Surrogate-model predictions

P63/mmc NbSe2(0001) on P42/mnm V8N(100) | ML-r2SCAN+rVV10 | work of separation 2.98 J/m²
tetragonal Sn(110)/hexagonal Ti₂GaC(0001) stack | ML-r2SCAN+rVV10 | work of separation 3.36 J/m²